ML-r2SCAN+rVV10 with HSE06 band edges predicts that Pnna PrTaO4(010) on P63/mmc MoSe2(0001) (remark: 4f levels left out) has a valence offset (film less substrate) of -1.09 eV.

ML-r2SCAN with HSE06's shift gives a-Si0.67B0.19Al0.14OxNy (N/(N+O) = 0.45) (remark: a learned potential made the glass; this method failed a lab check) a predicted Tauc gap of 5.23 eV.

ML-r2SCAN+D3 predicts that a-Se39Si35Te26 (remark: a learned potential made the glass) has a formation energy of -0.22 eV/atom.

ML-r2SCAN+rVV10 gives P-31m Li2ZrF6(10-10) on Pmn21 Cu2MgSiSe4(110), fit 3 (remark: this method failed a lab check) a work of separation of 0.24 J/m².

ML-r2SCAN predicts that monoclinic TiPO4F(001) (space group #15) has a surface energy of 0.73 J/m2.

ML-r2SCAN gives monoclinic WTi2N2 (space group #12) a plasma energy in r2SCAN of 4.63 eV.

ML-r2SCAN+rVV10 gives tetragonal NbLi3S4(110) (space group #141) an ionization energy of 6.09 eV.

ML-r2SCAN+U predicts that the neutral point defect V_Mg in rhombohedral Fe2MgIn3O8 (space group #166) (magnesium-rich environment) has a defect formation energy of 5.41 eV.